Within ML-r²SCAN with HSE06 band edges, NbB2 deposited on AlGaN2(000-1) (remark: this method failed a lab check) is found to have an electron barrier height of 1.91 eV.